Task: estimate the ML-DFT-r2SCAN result for W2Rh3B5 (space group Imm2).
Answer: longitudinal speed of sound 6.74 km/s

Q: What does ML-DFT-r2SCAN give for tetragonal CaRh2Li2 (space group I4/mmm)?
A: The stiffness matrix element C33 is 86 GPa.